Compound; Space group; Theory; Highest polar longitudinal frequency [cm-1]
TiSb(PO4)3; R3c; ML-r²SCAN; 1277
orthorhombic SrB4S7; Pmn21, #31; ML-r2SCAN and r2SCAN+rVV10; 778
monoclinic TiY2O5; C2/c, #15; ML-r²SCAN; 808
tetragonal CoCu2Ba2O2Se2; I4/mmm, #139; ML-r2SCAN and PBEsol+U; 473
orthorhombic EuClBr; Pnma, #62; ML-r2SCAN+rVV10 and HSE06; 216
trigonal Ag2Mg2Sr3Sb4; P-3m1, #164; ML-r2SCAN and r2SCAN+rVV10; 253
C15H15NO4; P-1; ML-r2SCAN+rVV10 and r2SCAN; 3342
KGdMnTe3; Cmcm; ML-r²SCAN; 209
rhombohedral Ba10Sb2As3Br2Cl3; R-3m, #166; ML-r2SCAN+rVV10 and r2SCAN; 196
orthorhombic ReTmLiO4; P212121, #19; ML-r2SCAN+rVV10 and r2SCAN; 779
TlAsO3; R-3; ML-r2SCAN and r2SCAN+rVV10; 744
HgAl4O7; Pmn21; ML-r²SCAN; 996
orthorhombic AgYSrSe2S; Cmcm, #63; ML-r²SCAN; 275
cubic W2Ag6NbO10F3; P-43m, #215; ML-r²SCAN; 918
orthorhombic BeTl2F4; Pnma, #62; ML-r²SCAN; 872
Cs2Hg3Ti2S8; P-1; ML-r2SCAN+rVV10 and r2SCAN; 461
GeSbS; Pnna; ML-r2SCAN+rVV10 and r2SCAN; 365
hexagonal Mo3Sc2N6; P63/mcm, #193; ML-r²SCAN; 741
Cs3MnCr2H4F8; P-1; ML-r2SCAN+U and HSE06; 1824
orthorhombic Er2CaS4; Pnma, #62; ML-r²SCAN; 349
orthorhombic Al4CuO7; Cmcm, #63; ML-r2SCAN and HSE06; 972
NaSn(HPO4)F; Pnma; ML-r2SCAN and r2SCAN+rVV10; 3294
orthorhombic SnLi4Se4; Pnma, #62; ML-r²SCAN; 383
cubic AlBi3As4; P-43m, #215; ML-r2SCAN+rVV10 and r2SCAN; 330